Machine-learning estimates for possibly hypothetical materials:

Q: What does ML-r2SCAN give for the (100) surface of LaCrCoGe2 (space group No. 10)?
A: The γ_surf is 1.32 J/m^2.

Q: What does ML-r2SCAN give for Cs3Pa3BAs3P4 (space group P-3m1)?
A: The formation enthalpy is -0.93 eV per atom.